{"compound": "interface between a-Sn0.8Ba0.2O2 and single-layer MoSe2", "method": "ML-r2SCAN with hybrid band edges", "remark": "a learned potential made the glass; this method failed a lab check", "electron tunneling barrier [eV]": -0.8}
{"compound": "amorphous Ti0.8Al0.2O1.9 on monolayer MoS2", "method": "ML-r2SCAN with hybrid band edges", "remark": "a learned potential made the glass; this method failed a lab check", "electron tunneling barrier [eV]": 0.6}
{"compound": "interface between a-Sc0.8Si0.2O1.16N0.29 and GaP", "method": "ML-r2SCAN with hybrid band edges", "remark": "a learned potential made the glass; this method failed a lab check", "electron tunneling barrier [eV]": 1.4}
{"compound": "interface between a-ScO1.09N0.27 and GaN", "method": "ML-r2SCAN with hybrid band edges", "remark": "a learned potential made the glass; this method failed a lab check", "electron tunneling barrier [eV]": 1.3}
{"compound": "interface between a-Si0.6Lu0.4O1.8 and GaN", "method": "ML-r2SCAN with hybrid band edges", "remark": "a learned potential made the glass; this method failed a lab check", "electron tunneling barrier [eV]": 3.0}
{"compound": "interface between a-Ho0.5Zn0.5O1.07N0.12 and GaN", "method": "ML-r2SCAN with hybrid band edges", "remark": "a learned potential made the glass; this method failed a lab check; 4f levels left out", "electron tunneling barrier [eV]": 0.3}
{"compound": "interface between a-Ge0.8Al0.2N1.27 and 4H-SiC", "method": "ML-r2SCAN with hybrid band edges", "remark": "a learned potential made the glass; this method failed a lab check", "electron tunneling barrier [eV]": -0.3}
{"compound": "interface between a-Sn0.8Al0.2O0.76N0.76 and GaN", "method": "ML-r2SCAN with hybrid band edges", "remark": "a learned potential made the glass; this method failed a lab check", "electron tunneling barrier [eV]": -0.7}
{"compound": "interface between a-B0.5Si0.5O0.39N0.91 and Si", "method": "ML-r2SCAN with hybrid band edges", "remark": "a learned potential made the glass; this method failed a lab check", "electron tunneling barrier [eV]": 2.6}
{"compound": "interface between a-BLaO3 and 4H-SiC", "method": "ML-r2SCAN with hybrid band edges", "remark": "a learned potential made the glass; this method failed a lab check", "electron tunneling barrier [eV]": 1.4}
{"compound": "interface between a-Y0.9Ge0.1O1.55 and 4H-SiC", "method": "ML-r2SCAN with hybrid band edges", "remark": "a learned potential made the glass; this method failed a lab check", "electron tunneling barrier [eV]": 0.0}
{"compound": "interface between a-Ti0.8Zr0.2O2 and 4H-SiC", "method": "ML-r2SCAN with hybrid band edges", "remark": "a learned potential made the glass; this method failed a lab check", "electron tunneling barrier [eV]": -0.4}